Q: What does ML-r²SCAN+rVV10 give for bilayer HfS2 (remark: this method failed a lab check)?
A: The work of separation is 0.273 J/m².

Q: What does ML-r2SCAN meta-GGA give for the Ba2Zn5Sn (001) surface in Cmcm?
A: The work function is 2.88 eV.

Q: What does ML-r2SCAN meta-GGA give for a neutral O vacancy in Ac3Cd4O12 in R-3c (O-rich)?
A: The defect formation energy is -0.53 eV.

Task: estimate the ML-r²SCAN with HSE06's shift result for non-crystalline HfWBiOx (Hf:W:Bi = 50:30:20) (remark: a learned potential made the glass; this method failed a lab check).
Answer: predicted Tauc gap 3.97 eV